Surrogate-model predictions

According to ML-estimated r²SCAN+rVV10, NdPt2 (110) [Fd-3m] on a PtIn2 (110) [Fm-3m] substrate has a W_sep of 2.4 J/m^2.
According to ML-estimated r²SCAN+rVV10, palladium (111) [Fm-3m] on an iridium (111) [Fm-3m] substrate has a W_sep of 4.8 J/m^2.
At the ML-estimated r²SCAN+rVV10 level, Ta5B6 (010) [Cmmm] on a Ba2ZnSb2 (010) [Ibam] substrate (remark: this method failed a lab check: work of separation) shows a W_sep of 1.33 J/m^2.
According to ML-estimated r²SCAN+rVV10, P21/c MoO2(10-1) on I4/mmm NbGa3(112) has a W_sep of 1.5 J/m^2.
At the ML-estimated r²SCAN+rVV10 level, vanadium (100) [Im-3m] on a Nb3B4 (001) [Immm] substrate shows a W_sep of 4.51 J/m^2.
According to ML-estimated r²SCAN+rVV10, tantalum nitride (11-20) [P-6m2] on a tellurium trioxide (0001) [R-3c] substrate (remark: this method failed a lab check: work of separation) has a W_sep of 6.68 J/m^2.
At the ML-estimated r²SCAN+rVV10 level, vanadium nitride (100) [Fm-3m] on a calcium chloride (100) [Pnnm] substrate (remark: this method failed a lab check: work of separation) shows a W_sep of 0.26 J/m^2.
According to ML-estimated r²SCAN+rVV10, F-43m GaP(110) on P21/m Bi2In4S9(100) has a W_sep of 0.7 J/m^2.
According to ML-estimated r²SCAN+rVV10, strontium zirconate (010) [Pnma] on a sodium yttrium sulfide (10-14) [R-3m] substrate has a W_sep of 1.76 J/m^2.
According to ML-estimated r²SCAN+rVV10, titanium dioxide (110) [P4_2/mnm] on a KSmS2 (10-14) [R-3m] substrate has a W_sep of 0.7 J/m^2.
At the ML-estimated r²SCAN+rVV10 level, hafnium (10-10) [P6_3/mmc] on a zirconium trialuminide (001) [I4/mmm] substrate shows a W_sep of 3.44 J/m^2.
According to ML-estimated r²SCAN+rVV10, ditantalum silicide (101) [I4/mcm] on a Ru5Si3 (010) [Pbam] substrate has a W_sep of 4.9 J/m^2.
According to ML-estimated r²SCAN+rVV10, divanadium carbide (010) [Pbcn] on a SrZnF4 (101) [I4_1/a] substrate (remark: this method failed a lab check: work of separation) has a W_sep of 2.4 J/m^2.
According to ML-estimated r²SCAN+rVV10, osmium (0001) [P6_3/mmc] on a trinickel silicide (111) [Pm-3m] substrate has a W_sep of 5.07 J/m^2.
At the ML-estimated r²SCAN+rVV10 level, Fm-3m ScSe(100) on Pm-3m LuMg(100) shows a W_sep of 1.95 J/m^2.
According to ML-estimated r²SCAN+rVV10, YbHg (110) [Pm-3m] on a strontium polonide (100) [Fm-3m] substrate (remark: this method failed a lab check: work of separation) has a W_sep of 0.9 J/m^2.
According to ML-estimated r²SCAN+rVV10, Gd2BiO2 (101) [I4/mmm] on a tungsten (110) [Im-3m] substrate has a W_sep of 2.42 J/m^2.
At the ML-estimated r²SCAN+rVV10 level, I4/mcm TiSb2(110) on Fm-3m NdSb(100) shows a W_sep of 1.07 J/m^2.
At the ML-estimated r²SCAN+rVV10 level, molybdenum diphosphide (111) [Cmc2_1] on a lanthanum oxide (0001) [P-3m1] substrate (remark: this method failed a lab check: work of separation) shows a W_sep of 1.08 J/m^2.
At the ML-estimated r²SCAN+rVV10 level, platinum silicide (101) [Pnma] on a tantalum monoboride (111) [Cmcm] substrate shows a W_sep of 3.58 J/m^2.
According to ML-estimated r²SCAN+rVV10, Sb2TeSe2 (0001) [R3m] on a hafnium oxide (110) [Pca2_1] substrate has a W_sep of 0.51 J/m^2.
According to ML-estimated r²SCAN+rVV10, P-62m TaN(10-10) on R-3m B6P(0001) (remark: this method failed a lab check: work of separation) has a W_sep of 5.15 J/m^2.
According to ML-estimated r²SCAN+rVV10, CoGa3 (001) [P4_2/mnm] on a zinc telluride (100) [F-43m] substrate (remark: this method failed a lab check: work of separation) has a W_sep of 1.41 J/m^2.
According to ML-estimated r²SCAN+rVV10, Co2FeGa (111) [Fm-3m] on a tungsten (111) [Im-3m] substrate has a W_sep of 5.87 J/m^2.
At the ML-estimated r²SCAN+rVV10 level, TmAu (100) [Pm-3m] on a Ca4Bi2O (001) [I4/mmm] substrate (remark: this method failed a lab check: work of separation) shows a W_sep of 1.26 J/m^2.
According to ML-estimated r²SCAN+rVV10, potassium uranate (001) [I4/mmm] on a BaMg2As2 (10-11) [P-3m1] substrate has a W_sep of 0.71 J/m^2.
According to ML-estimated r²SCAN+rVV10, cadmium diarsenide (100) [I4_122] on a barium aluminate (0001) [P6_322] substrate has a W_sep of 0.76 J/m^2.
According to ML-estimated r²SCAN+rVV10, copper (111) [Fm-3m] on a cadmium telluride (111)B [F-43m] substrate (remark: this method failed a lab check: work of separation) has a W_sep of 1.42 J/m^2.
At the ML-estimated r²SCAN+rVV10 level, platinum (111) [Fm-3m] on an indium antimonide (111)B [F-43m] substrate (remark: this method failed a lab check: work of separation) shows a W_sep of 2.33 J/m^2.
According to ML-estimated r²SCAN+rVV10, lanthanum oxybromide (001) [P4/nmm] on a neodymium metaborate (10-1) [C2/c] substrate has a W_sep of 0.31 J/m^2.
According to ML-estimated r²SCAN+rVV10, nickel (110) [Fm-3m] on an AlGaN2 (100) [Pmc2_1] [wurtzite (11-20)] substrate (remark: this method failed a lab check: work of separation) has a W_sep of 2.39 J/m^2.
At the ML-estimated r²SCAN+rVV10 level, C2/m HgCdO2(100) on Pnma Ba3GeO(010) shows a W_sep of 1.2 J/m^2.